| compound | symmetry | method | bare plasma frequency ω$_{pl}$ [eV] |
|---|---|---|---|
| Rh$_{2}$IrSn$_{5}$Zn$_{3}$La$_{5}$ | P4mm | ML-r²SCAN | 2.52 |